Surrogate-model predictions

Q: What does surrogate HSE06 give for a Ta dopant on a Zr site next to a N dopant on an O site in ordered Hf0.5Zr0.5O2 (space group Pc, #7) (an ordered alloy)?
A: The binding energy of the complex (energy cost of separating the pair) for (N_O–Ta_Zr)[6+] formed from N_O[5+] + Ta_Zr[+] is -0.5 eV.

Task: estimate the surrogate HSE06 result for a Ga dopant on a Sn site next to an Ag dopant on a Sn site in alpha-SnO (space group P4/nmm, #129).
Answer: binding energy of the complex (energy cost of separating the pair) for (Ag_Sn–Ga_Sn)[-] formed from Ag_Sn[-] + Ga_Sn[0] 0.13 eV

Task: estimate the ML-estimated HSE06 result for an As dopant on a Ti site next to an Ag dopant on a Ti site in tetragonal TiSrO3 (space group I4/mcm, #140).
Answer: binding energy of the complex (energy cost of separating the pair) for (Ag_Ti–As_Ti)[2-] formed from Ag_Ti[3-] + As_Ti[+] 0.21 eV

Task: estimate the ML-estimated HSE06 result for a C-site vacancy next to an Au dopant on a Si site in 4H-SiC.
Answer: binding energy of the complex (energy cost of separating the pair) for Fermi energy at the conduction band edge 1.99 eV

Q: What does estimated HSE06 give for a Te dopant on a P site next to a S dopant on a P site in InP?
A: The binding energy of the complex (energy cost of separating the pair) for neutral defects is -0.29 eV.

Task: estimate the ML-estimated HSE06 result for an interstitial K atom next to an Al-site vacancy in alpha-Al2O3 (space group R-3c, #167).
Answer: binding energy of the complex (energy cost of separating the pair) for (V_Al–K_i)[2-] formed from V_Al[3-] + K_i[+] 2.81 eV

Q: What does surrogate HSE06 give for a Sr dopant on a Hf site next to a Sn dopant on a Hf site in HfO2 (space group Pca21, #29)?
A: The binding energy of the complex (energy cost of separating the pair) for (Sn_Hf–Sr_Hf)[4-] formed from Sn_Hf[2-] + Sr_Hf[2-] is -0.34 eV.

Task: estimate the estimated HSE06 result for a native O interstitial next to a Ga dopant on a Zr site in baddeleyite (ZrO2).
Answer: binding energy of the complex (energy cost of separating the pair) for Fermi energy at the conduction band edge 0.01 eV

Task: estimate the ML-estimated HSE06 result for an interstitial N atom next to a Mg dopant on a Ga site in monoclinic Ga2O3.
Answer: binding energy of the complex (energy cost of separating the pair) for (Mg_Ga–N_i)[2+] formed from Mg_Ga[0] + N_i[2+] 0.92 eV

Q: What does estimated HSE06 give for an interstitial Mn atom next to an interstitial Co atom in A-La2O3?
A: The binding energy of the complex (energy cost of separating the pair) for (Co_i–Mn_i)[5+] formed from Co_i[2+] + Mn_i[3+] is -0.64 eV.

Q: What does ML-predicted HSE06 give for a Mo dopant on a Cu site next to a Ga dopant on a Cu site in Cu2O (space group Pn-3m, #224)?
A: The binding energy of the complex (energy cost of separating the pair) for Fermi energy at the conduction band edge is 0.12 eV.

Task: estimate the surrogate HSE06 result for a Mg dopant on an Al site next to a C dopant on an Al site in AlN.
Answer: binding energy of the complex (energy cost of separating the pair) for (C_Al–Mg_Al)[+] formed from C_Al[+] + Mg_Al[0] 1.04 eV

Q: What does surrogate HSE06 give for a Mo dopant on a Ge site next to an As dopant on a Ge site in tetragonal GeO2?
A: The binding energy of the complex (energy cost of separating the pair) for Fermi energy at the conduction band edge is 0.43 eV.

Task: estimate the estimated HSE06 result for an interstitial vanadium atom next to O at a substitutional site in Si.
Answer: binding energy of the complex (energy cost of separating the pair) for (O_Si–vanadium_i)[0] formed from O_Si[0] + vanadium_i[0] 2.24 eV

Q: What does ML-estimated HSE06 give for a Zr dopant on an In site next to an Ag dopant on an In site in bixbyite In2O3 (space group Ia-3, #206)?
A: The binding energy of the complex (energy cost of separating the pair) for (Ag_In–Zr_In)[-] formed from Ag_In[2-] + Zr_In[+] is 0.96 eV.

Task: estimate the ML-HSE06 result for Mg on Sn's site next to Ta on Sn's site in rutile SnO2 (space group P42/mnm).
Answer: binding energy of the complex (energy cost of separating the pair) for Fermi energy at the conduction band edge 1.31 eV

Q: What does ML-predicted HSE06 give for S on N's site next to Se on N's site in wurtzite GaN (space group P63mc)?
A: The binding energy of the complex (energy cost of separating the pair) for (S_N–Se_N)[2+] formed from S_N[+] + Se_N[+] is -0.46 eV.

Q: What does ML-HSE06 give for an interstitial Cu atom next to a Se dopant on an O site in alpha-quartz SiO2?
A: The binding energy of the complex (energy cost of separating the pair) for (Se_O–Cu_i)[+] formed from Se_O[0] + Cu_i[+] is 0.48 eV.

Task: estimate the ML-predicted HSE06 result for Fe on B's site next to Ta on B's site in h-BN (space group P63/mmc).
Answer: binding energy of the complex (energy cost of separating the pair) for (Fe_B–Ta_B)[0] formed from Fe_B[0] + Ta_B[0] 1.81 eV

Task: estimate the ML-predicted HSE06 result for a Mn dopant on a Mg site next to a Ca dopant on a Mg site in MgO.
Answer: binding energy of the complex (energy cost of separating the pair) for (Ca_Mg–Mn_Mg)[+] formed from Ca_Mg[0] + Mn_Mg[+] 0.12 eV

Q: What does surrogate HSE06 give for a native O interstitial next to an As dopant on a Zn site in ZnGaInO4 (space group P2/m, #10) (an ordered alloy)?
A: The binding energy of the complex (energy cost of separating the pair) for (As_Zn–O_i)[0] formed from As_Zn[+] + O_i[0] + e⁻ is 1.55 eV.

Q: What does surrogate HSE06 give for a S-site vacancy next to a N dopant on a S site in molybdenite (MoS2) (space group P63/mmc, #194)?
A: The binding energy of the complex (energy cost of separating the pair) for Fermi energy at the valence band edge is 0.76 eV.

Q: What does ML-estimated HSE06 give for a Sc dopant on a Zn site next to a S dopant on an O site in ZnO?
A: The binding energy of the complex (energy cost of separating the pair) for (S_O–Sc_Zn)[+] formed from S_O[0] + Sc_Zn[+] is -0.22 eV.

Q: What does ML-predicted HSE06 give for a W dopant on a Ge site next to a B dopant on a Si site in zinc-blende Si0.5Ge0.5 (space group F-43m, #216) (an ordered alloy)?
A: The binding energy of the complex (energy cost of separating the pair) for neutral defects is 1.26 eV.